Bi4Ti3S12 (Pc), neutral S vacancy defect (Vac_S), at the S-rich extreme by ML-r2SCAN => formation energy 1.0 eV
Zr7Si7Mo2O32 (C2), neutral Mo vacancy defect (Vac_Mo), at the Mo-rich extreme by ML-r2SCAN => formation energy 5.9 eV
Rb5AgP2 (Immm), neutral Ag vacancy defect (Vac_Ag), at the Ag-rich extreme by ML-r2SCAN => formation energy 1.2 eV
ZrMn6Ge4 (R-3m), neutral Zr vacancy defect (Vac_Zr), at the Zr-rich extreme by ML-r2SCAN => formation energy 2.6 eV
WB7 (Imma), neutral B vacancy defect (Vac_B), at the B-rich extreme by ML-r2SCAN => formation energy 1.8 eV
Nb5VPt2 (P-4m2), neutral Pt vacancy, Pt-rich by ML-r2SCAN => formation energy 4.8 eV
ZrNbGa6 (P4/mmm), neutral Nb vacancy, Nb-rich by ML-r2SCAN => formation energy 2.2 eV
VMn3Rh4 (Pmmm), neutral vanadium vacancy defect (Va_V), at the V-rich extreme by ML-r2SCAN => formation energy 2.5 eV
Nb2NP (P6_3/mmc), neutral P vacancy defect (Vac_P), at the P-rich extreme by ML-r2SCAN => formation energy 2.3 eV
CrGaB4 (P6/mmm), neutral Ga vacancy defect (Vac_Ga), at the Ga-rich extreme by ML-r2SCAN => formation energy -0.3 eV
FeMg3 (Fm-3m), neutral Mg vacancy defect (Vac_Mg), at the Mg-rich extreme by ML-r2SCAN => formation energy 0.4 eV
Li5SnP3 (C2/c), neutral P vacancy defect (Vac_P), at the P-rich extreme by ML-r2SCAN => formation energy 1.5 eV
Sr4TaN4 (P-1), neutral N vacancy defect (Vac_N), at the N-rich extreme by ML-r2SCAN => formation energy 3.4 eV
La4Fe3C5 (C2/m), neutral La vacancy defect (Vac_La), at the La-rich extreme by ML-r2SCAN => formation energy 3.1 eV
GeTe (Fm-3m), neutral Te vacancy, Te-rich by ML-r²SCAN+rVV10 => formation energy 1.9 eV
Cr3Si-type Nb3Sb, neutral Nb vacancy defect (Vac_Nb), at the Nb-rich extreme by ML-r2SCAN => formation energy 2.4 eV
Zr2AlSe (Cmcm), neutral Al vacancy defect (Vac_Al), at the Al-rich extreme by ML-r²SCAN+rVV10 => formation energy 2.7 eV
La4C3N (Pm-3m), neutral N vacancy defect (Vac_N), at the N-rich extreme by ML-r2SCAN => formation energy 2.1 eV
Lu3AlO6 (Ia-3), neutral O vacancy defect (Vac_O), at the O-rich extreme by ML-r2SCAN => formation energy 6.6 eV
Pb6LaO7Cl (C2/m), neutral O vacancy, O-rich by ML-r²SCAN+U => formation energy 3.6 eV
ScKS (P2_13), neutral Sc vacancy defect (Vac_Sc), at the Sc-rich extreme by ML-r²SCAN+rVV10 => formation energy 1.0 eV
Mn3Si3GeC10 (P3m1), neutral C vacancy defect (Vac_C), at the C-rich extreme by ML-r2SCAN => formation energy 0.3 eV
ZnWB4C16N16 (P-3m1), neutral N vacancy defect (Vac_N), at the N-rich extreme by ML-r2SCAN => formation energy 2.4 eV
Sc6CrO12 (R-3), neutral Sc vacancy defect (Vac_Sc), at the Sc-rich extreme by ML-r2SCAN => formation energy 12.1 eV
YTaN (Cmcm), neutral Y vacancy defect (Vac_Y), at the Y-rich extreme by ML-r2SCAN => formation energy 3.7 eV
GaFeO3 (Pnma), neutral Ga vacancy defect (Vac_Ga), at the Ga-rich extreme by ML-r²SCAN+U => formation energy 7.9 eV
MgPd5P (P4/mmm), neutral P vacancy, P-rich by ML-r2SCAN => formation energy 3.8 eV
Ir13Ga12Si16 (Pm-3m), neutral Ir vacancy defect (Vac_Ir), at the Ir-rich extreme by ML-r2SCAN => formation energy 0.0 eV
RhPd (P4/mmm), neutral Rh vacancy, Rh-rich by ML-r2SCAN => formation energy 1.0 eV
MnHg (Pm-3m), neutral Hg vacancy defect (Vac_Hg), at the Hg-rich extreme by ML-r2SCAN => formation energy 0.9 eV
AgPtGa4 (P-6m2), neutral Ag vacancy defect (Vac_Ag), at the Ag-rich extreme by ML-r2SCAN => formation energy 0.3 eV
K3NpO2F5 (I4_1/amd), neutral Np vacancy defect (Vac_Np), at the Np-rich extreme by ML-r2SCAN => formation energy 14.8 eV